Predictions of a model fitted to DFT for possibly hypothetical materials

According to ML-r2SCAN with HSE06 band edges, C on N's site in Hf2N2S (Immm) (in the growth that favours it most) (remark: further charges may be stable) has a defect formation enthalpy with the Fermi energy at midgap of 1.4 eV.